Surrogate-model predictions

Ni3Ge(100)/ScNbO4(110) by surrogate r2SCAN+rVV10 (remark: this method failed a lab check: work of separation) → work of separation 1.6 J/m²
ThN(111)/HoTe(100) by surrogate r2SCAN+rVV10 → work of separation 1.7 J/m²
Pm-3m YPt3(100) on Pbca ZnSb(010) by surrogate r2SCAN+rVV10 (remark: this method failed a lab check: work of separation) → work of separation 2.7 J/m²
Ti3Ge(110)/WC(11-20) by surrogate r2SCAN+rVV10 → work of separation 4.4 J/m²
TaN(11-20) [P-6m2]/V3Ge(111) by surrogate r2SCAN+rVV10 → work of separation 4.4 J/m²
KAlF4(001)/Cs2PtC2(11-20) by surrogate r2SCAN+rVV10 → work of separation 0.5 J/m²
Mg3NF3(100)/BaMg2Bi2(0001) by surrogate r2SCAN+rVV10 → work of separation 0.8 J/m²
YH2(110)/Al(111) by surrogate r2SCAN+rVV10 → work of separation 1.5 J/m²
Pnma ZrPtGe(100) on Cmcm ZrSi(010) by surrogate r2SCAN+rVV10 → work of separation 3.1 J/m²
Fd-3m Ti2C(100) on Pm-3m CsCl(100) by surrogate r2SCAN+rVV10 (remark: this method failed a lab check: work of separation) → work of separation 0.9 J/m²
Pt(111)/cubic CuI(111)A by surrogate r2SCAN+rVV10 (remark: this method failed a lab check: work of separation) → work of separation 1.3 J/m²
6H SiC(0001)A/SnS2(0001) by surrogate r2SCAN+rVV10 → work of separation 1.1 J/m²
ThSe2(001)/MgBr2(0001) by surrogate r2SCAN+rVV10 → work of separation 0.3 J/m²
Li(100)/LaVO4(001) by surrogate r2SCAN+rVV10 (remark: this method failed a lab check: work of separation) → work of separation 1.4 J/m²
Pb(111)/SnO2(101) stack by surrogate r2SCAN+rVV10 (remark: this method failed a lab check: a work of adhesion's change between two substrates) → work of separation 1 J/m²
HfTe5(010)/LaAsTe(101) by surrogate r2SCAN+rVV10 (remark: this method failed a lab check: work of separation) → work of separation 0.5 J/m²
Ni2Ge(100)/Ni2Si(001) by surrogate r2SCAN+rVV10 → work of separation 3.6 J/m²
Zr2Si(001)/Mo3Al2C(100) by surrogate r2SCAN+rVV10 → work of separation 4.8 J/m²
PrMg2(110)/Ca2PI(10-14) by surrogate r2SCAN+rVV10 (remark: this method failed a lab check: work of separation) → work of separation 0.9 J/m²
Pca21 ZrO2(110) on Pnma YAlO3(001) by surrogate r2SCAN+rVV10 → work of separation 2.4 J/m²
CuAu3(100)/Ru(0001) by surrogate r2SCAN+rVV10 → work of separation 3.6 J/m²
P4/mmm TaRu(101) on R-3c ScBO3(10-14) by surrogate r2SCAN+rVV10 (remark: this method failed a lab check: work of separation) → work of separation 1.5 J/m²
Pm-3m ZrRh3(111) on Cmc21 Zn2PN3(100) by surrogate r2SCAN+rVV10 (remark: this method failed a lab check: work of separation) → work of separation 2.3 J/m²
BeTe(111)A/RuGa2(001) by surrogate r2SCAN+rVV10 → work of separation 1.4 J/m²
Pb(001)/N-terminated Ta2N(11−21) stack by surrogate r2SCAN+rVV10 (remark: this method has passed no lab check, and failed one on pairs that react) → work of separation 1 J/m²
RbErS2(0001)/PtS(100) by surrogate r2SCAN+rVV10 → work of separation 0.7 J/m²
Pm-3m HoMg(110) on Pm-3m NdCd(110) by surrogate r2SCAN+rVV10 → work of separation 2.2 J/m²
AgInTe2(110)/HfPdSn(110) by surrogate r2SCAN+rVV10 → work of separation 2 J/m²
ScB2(0001)/ZnAs(010) by surrogate r2SCAN+rVV10 (remark: this method failed a lab check: work of separation) → work of separation 2.5 J/m²
Fe3O4(100)/cubic C(100) by surrogate r2SCAN+rVV10 (remark: this method failed a lab check: work of separation) → work of separation 4.4 J/m²
Ga(111)/Lu(0001) by surrogate r2SCAN+rVV10 → work of separation 2.9 J/m²
P4/nmm TaMoN(001) on R-3c Ti2O3(11-20) by surrogate r2SCAN+rVV10 → work of separation 2 J/m²